## BaScCuSe3 in Pnma
ML-r²SCAN results
bulk modulus: 53 GPa

## AgZnGaTe3 in I-42d
ML-r²SCAN results
electronic dielectric permittivity ε_el (r2SCAN meta-GGA): 9.2

## Co4Si in R-3m
ML-r²SCAN results
predicted band-gap energy: 0.00 eV

## amorphous Zr0.46Ca0.28B0.13Mg0.13O0.963N0.375
ML-r²SCAN results
remark: a learned potential made the glass
low-frequency dielectric constant: 18.1

## Zn8Ac2O11 in P-3m1, (0001) surface
ML-r²SCAN results
ionization potential (IP): 5.11 eV

## BaV6O16 in Cm
ML-HSE06 results
electronic contribution to the dielectric constant: 4.80

## rhombohedral Ni3Se2 (01-12)/pyrochlore La2Zr2O7 (110) Schottky contact
ML-r2SCAN+rVV10 with HSE06 band edges results
remark: this method failed a lab check
n-type barrier height: 2.65 eV

## SrAs2O6 in P1
ML-r²SCAN results
electronic dielectric permittivity ε_el (r2SCAN meta-GGA): 3.08

## CaB4O6F2 in P-1
ML-r²SCAN results
remark: without LO-TO splitting
highest phonon wavenumber at q = 0 (without LO–TO splitting): 1479 cm-1

## CaIrO3 in P21/c, Ca migration by the vacancy mechanism, charge: 2, path: the easiest
ML-HSE06 on a learned potential's paths results
E_m: 1.65 eV

## Sn-terminated Ti2SnC (0001) covered by Rh (111)
ML-r2SCAN+rVV10 results
remark: this method failed a lab check
work of separation W_sep: 3.71 J/m²

## AlVO4 in P-1, Hf_Al center
ML-DD-RSH-CAM results
remark: further charges may be stable
charge-state transition level (-1/0) referenced to the VBM: 5.61 eV